These calculated values have been blurred a little, so none is exact

According to approximate HSE06, the N_O-V_O pair in HfO2 (space group Pca21) (remark: N_O–v_O(+6) may not be converged; N_O–v_O(+5) may not be converged; a level of N_O–v_O may be missing) has a location of ε(+6/+5) above the valence band edge of 0.92 eV. According to approximate HSE06, a complex of substitutional C on the N sublattice and In at a Ga site in wurtzite GaN (remark: C_N–In_Ga(+5) may not be converged; the host may rearrange around C_N(+3)) has an energy gain upon C_N(+3) + In_Ga(0) + 2 h⁺ → C_N–In_Ga(+5) of 1.69 eV. At the approximate HSE06 level, an O_i interstitial beside substitutional Ge on the Al sublattice in α-Al2O3 shows an energy lowering upon pairing, Ge_Al(+1) + O_i(0) → Ge_Al–O_i(+1) of 0.25 eV. At the approximate HSE06 level, Sc occupying one Zr site paired with the Hf-on-Zr substitution at nearest-neighbour distance in monoclinic ZrO2 (space group P21/c) (remark: the host may rearrange around Sc_Zr(+1)) shows a defect-pair binding energy for Hf_Zr(0) + Sc_Zr(+1) + h⁺ → Hf_Zr–Sc_Zr(+2) of -0.07 eV. At the approximate HSE06 level, the 1NN complex of an empty C lattice site with the V_C defect in 4H-SiC shows a binding energy at E_F = the conduction band's bottom of 1.17 eV. At the approximate HSE06 level, In on Si's site next to interstitial Co in silicon shows a neutral complex dissociation energy of 1.5 eV. At the approximate HSE06 level, a single Zn atom replacing Ga and an extra Li atom between lattice sites side by side in β-Ga2O3 shows a binding energy for all-neutral constituents of 4.02 eV. According to approximate HSE06, Si on Al's site next to Si on Al's site in wurtzite AlN has a fixed-charge binding energy for Si_Al(+1) + Si_Al(+1) → Si_Al–Si_Al(+2) of -0.36 eV.